Machine-learning estimates for known or invented materials (not first-principles results):

Ba$_3$Lu$_2$O$_5$S in P4/mmm, #123 by ML-r²SCAN -> hole effective mass 1.37 m_e
RbHBrCl in Cm, #8 by ML-r2SCAN+rVV10 -> hole effective mass 2.87 m_e